{"formula": "Ta4WSi3 (110)", "sg": "I4/mcm, #140", "xc": "ML-DFT-r2SCAN", "workfunction [eV]": 4.65}
{"formula": "ZrV2", "sg": "Fd-3m", "case": "(331) surface", "xc": "ML-DFT-PBEsol", "γ_surf [J/m2]": 2.27}
{"formula": "a-Ga0.17Ge0.2Si0.16S0.47", "xc": "ML-r2SCAN+D3", "remark": "a learned potential made the glass", "per-atom formation energy [eV/atom]": -0.36}
{"formula": "Zr3Ni electrode on a-Al2O3, with 4.5 O/nm² at the interface", "xc": "ML-DFT-r2SCAN", "remark": "a learned potential made the glass", "unrelaxed interfacial separation energy per unit area [J/m2]": 3.02}
{"formula": "HfTi5Fe6", "sg": "Cmmm, #65", "xc": "ML-DFT-r2SCAN", "predicted bandgap energy [eV]": 0.00}
{"formula": "Dy2Si3GeRh4", "sg": "P6/mmm", "xc": "ML-DFT-r2SCAN", "shear modulus μ [GPa]": 72}
{"formula": "sodium orthovanadate (Na3VO4)", "sg": "Pmn21, #31", "xc": "ML-DFT-r2SCAN", "ε(0)": 5.31}
{"formula": "LiUVP2SeO14", "sg": "P2/c", "case": "(121) surface", "xc": "ML-r2SCAN+D4", "ionization potential (IP) [eV]": 7.80}
{"formula": "Ti", "sg": "P63/mmc", "case": "dilute Ir solute", "xc": "ML-DFT-r2SCAN", "ΔH_sol (elemental solute reference) [eV]": -1.36}
{"formula": "tantalum diboride contact on 3C-SiC(110)", "xc": "ML-DFT-r2SCAN", "interfacial energy [J/m2]": 2.25}
{"formula": "a-Al0.68Ta0.32O1.82", "xc": "ML-r2SCAN with HSE06's shift", "remark": "a learned potential made the glass; this method failed a lab check", "predicted optical band gap Eg from the Tauc plot [eV]": 4.98}
{"formula": "I4/mcm tribarium silicate (001)/F-43m boron phosphide (100) stack", "xc": "ML-r2SCAN+rVV10 with HSE06 band edges", "valence band offset ΔEv (positive if lower in BP) [eV]": -1.34}